# Predictions of a model fitted to DFT for real and hypothetical materials (not simulated directly)

ML-DFT-r2SCAN gives tetragonal Na₂SrPa₂O₇ (space group I4/mmm, #139) a density of states effective mass of holes of 4.1 m0.